Crystal & Space group & Functional & Remark & Maximum zone-center phonon frequency (no LO-TO splitting) [1/cm] \\
\hline
Li$_2$ZrBr$_6$ & P$\bar{3}$1m, #162 & ML-r²SCAN+rVV10 & without LO-TO splitting & 303 \\
BaPr2ZnO5 & I4/mcm & ML-r2SCAN meta-GGA & without LO-TO splitting & 637 \\
Hg$_6$(BiF$_6$)F$_6$ & R$\bar{3}$, #148 & ML-r2SCAN meta-GGA & without LO-TO splitting & 424 \\
K$_2$HgI$_3$Br & Ama2, #40 & ML-r²SCAN+rVV10 & without LO-TO splitting & 165 \\
Ho$_6$WO$_{12}$ & R$\bar{3}$, #148 & ML-r2SCAN meta-GGA & without LO-TO splitting & 809 \\
CdSiO3 & C2/c & ML-r²SCAN+U & without LO-TO splitting & 1077 \\
BeZnO$_2$ & F$\bar{4}$3m, #216 & ML-r2SCAN meta-GGA & without LO-TO splitting & 722 \\
Y8ThN6 & R-3 & ML-r2SCAN meta-GGA & without LO-TO splitting & 466 \\